Properties predicted by machine learning for real and hypothetical materials:

crystal  symmetry  functional  predicted bandgap energy [eV]
tetragonal TiPd₂Bi  No. 123  ML-HSE06  0.0